About these data: all values are estimated by a machine-learned model of the named method and are neither calculated nor measured. Some random noise has been added.

The short answer is that the ML-predicted r2SCAN segregation energy (dopant energy at the best interface site minus that inside the semiconductor) for one molybdenum atom in an interstitial position located at the SiGe(100)/lanthanum monogermanide boundary (remark: an idealized interface) is -1.75 eV.
The ML-predicted r2SCAN+rVV10 work of adhesion (energy per area to part the interface into relaxed surfaces, leaving the impurity where the energy is lower) for lead(111)/ruthenium diboride (110) with 12.7 atoms of carbon per square nanometre between film and substrate (remark: this method has passed no lab check, and failed one on pairs that react) is 0.82 J/m2.
With exchange and correlation described by ML-predicted HSE06, the binding energy E_b (energy released on pairing) for neutral defects for Pt_Ge–Pd_Ge in diamond-cubic Ge (Fd-3m) is 0.2 eV.
Q: What is the ML-predicted r2SCAN work of separation for hafnium carbide (110) coated with aluminum(111), with magnesium at 0.68 monolayer coverage at the boundary (remark: not checked against measurements)? A: 1.3 J/m2.
Note on a vacancy decorated with three As on adjacent substitutional sites in Si-I after capturing an extra tungsten atom between lattice sites: attachment energy (one extra neutral interstitial joining a neutral cluster, positive if bound) with ML-predicted HSE06 is about 2.1 eV.
For the binding energy (neutral pair from neutral constituents, energy released on pairing) for a pair made of a F monovacancy and the Cu interstitial in cubic calcium fluoride (Fm-3m, #225), the ML-predicted HSE06 value is 1.7 eV.
In the case of indium at a site normally held by Si sitting between the a-SiO2 film and the SiGe3(001) surface (remark: an idealized interface; a learned potential made the glass), the segregation energy (final minus initial energy as the dopant leaves the semiconductor interior for the best interface site) from ML-predicted r2SCAN is -0.8 eV.
Checked the ML-predicted r2SCAN bulk-to-interface transfer energy (dopant energy at the best interface site minus that in the semiconductor) for interstitial scandium at the interface that germanium(100) forms with a-Lu0.8Nb0.2O1.7 (remark: an idealized interface; a learned potential made the glass) and got -5.6 eV.
Within ML-predicted r2SCAN, the work of separation for a layer of Al3Sc(111) on a substrate of C54-type titanium disilicide (111) with 3.7 atoms/nm² of chlorine sandwiched between them (remark: not checked against measurements) comes to 0.3 J/m2.
Modelling an interface between zirconium (hcp) and silicon(111) containing sulfur occupying one Si site (remark: an idealized interface) with ML-predicted r2SCAN, one finds that the energy of segregation (dopant at the optimal interface site minus dopant in the semiconductor) is about -3.2 eV.
